Surrogate-model predictions

formula & functional & remark & work of separation W$_{sep}$ [J/m^2] \\
\hline
CsCl(110) on top of cubic CdS(110) & estimated r2SCAN+rVV10 & - & 0.5 \\
Zr$_3$Te(100) on top of Sr$_2$Ta$_2$O$_7$(010) & estimated r2SCAN+rVV10 & this method failed a lab check: work of separation & 1.5 \\
Cr$_3$Si(110) on top of RbHoSe$_2$(10$\bar{1}$4) & estimated r2SCAN+rVV10 & this method failed a lab check: work of separation & 1.6 \\
Nb(100) on top of RbI(100) & estimated r2SCAN+rVV10 & this method failed a lab check: work of separation & 0.5 \\
FeSn(10$\bar{1}$0) on top of CuGaSe$_2$(101) & estimated r2SCAN+rVV10 & this method failed a lab check: work of separation & 1.1 \\
Ag(100) on top of Mo$_3$Si(100) & estimated r2SCAN+rVV10 & - & 2.6 \\
Ir(110) on top of TiW(110) [bcc (110)] & estimated r2SCAN+rVV10 & - & 6.2 \\
Fm-3m Co(111) on P21 HfZrO4(102) [ferroelectric hafnia (210)] & estimated r2SCAN+rVV10 & this method failed a lab check: work of separation & 1.4 \\
ThRh$_3$(100) on top of NaCl(100) & estimated r2SCAN+rVV10 & this method failed a lab check: work of separation & 0.8 \\
Ag$_2$F(10$\bar{1}$0) on top of BeAl$_2$O$_4$(100) & estimated r2SCAN+rVV10 & this method failed a lab check: work of separation & 2.4 \\
BaMoO$_3$(100) on top of BaMoO$_4$(001) & estimated r2SCAN+rVV10 & this method failed a lab check: work of separation & 1.5 \\
ZrOS(100) on top of GaAs(110) & estimated r2SCAN+rVV10 & - & 0.9 \\
Pb(001) in contact with B-terminated MoB$_2$(0001) & estimated r2SCAN+rVV10 & this method has passed no lab check, and failed one on pairs that react & 1.4 \\
Ti$_3$O(0001) on top of TiRu(100) & estimated r2SCAN+rVV10 & - & 5.6 \\
YNiSb(110) on top of La$_3$TaO$_7$(001) & estimated r2SCAN+rVV10 & - & 1.5 \\
LaH$_2$(111) on top of SrF$_2$(111) & estimated r2SCAN+rVV10 & this method failed a lab check: work of separation & 1 \\
ZrSi(001) on top of Nb$_6$C$_5$(021) & estimated r2SCAN+rVV10 & - & 3.2 \\
LaRh(001) on top of ZrSi$_2$(021) & estimated r2SCAN+rVV10 & - & 2.7 \\
PdHg(110) on top of NbAu$_2$(10$\bar{1}$0) & estimated r2SCAN+rVV10 & - & 3.5 \\
R-3 Pd20Te7(01-12) on P-4m2 InGaP2(100) [zincblende (110)] & estimated r2SCAN+rVV10 & this method failed a lab check: work of separation & 1.8 \\
TiGe$_2$(111) on top of Ni$_3$C(11$\bar{2}$3) & estimated r2SCAN+rVV10 & - & 3.5 \\
Im-3m Li(100) on I41/a SrMoO4(001) & estimated r2SCAN+rVV10 & this method failed a lab check: work of separation & 0.9 \\
SrZnF$_4$(112) on top of InSe(0001) (P$\bar{6}$m2) & estimated r2SCAN+rVV10 & - & 0.3 \\
Yb(111) on top of Bi$_2$Ir$_2$O$_7$(111) & estimated r2SCAN+rVV10 & - & 3.9 \\
RbAu(110) on top of ZnCN$_2$(110) & estimated r2SCAN+rVV10 & - & 0.6 \\
PbF$_4$(001) on top of LiI(110) & estimated r2SCAN+rVV10 & - & 0.8 \\
Ba$_2$Nb$_5$O$_9$(001) on top of WN(10$\bar{1}$0) & estimated r2SCAN+rVV10 & - & 2.6 \\
PtSn(10$\bar{1}$1) on top of monoclinic Ga$_2$O$_3$(100) & estimated r2SCAN+rVV10 & this method failed a lab check: work of separation & 0.8 \\
Rh(001) in contact with TiAl-terminated Ti$_3$AlC(001) & estimated r2SCAN+rVV10 & this method has passed no lab check, and failed one on pairs that react & 5.1 \\
PbS(100) on top of ZnAl$_2$Te$_4$(100) & estimated r2SCAN+rVV10 & - & 0.2 \\
Mg(10$\bar{1}$1) on top of Sn(110) & estimated r2SCAN+rVV10 & - & 1.4 \\
Gd$_3$BiO$_3$(20$\bar{1}$) on top of La$_2$O$_2$Se(0001) & estimated r2SCAN+rVV10 & - & 1.5 \\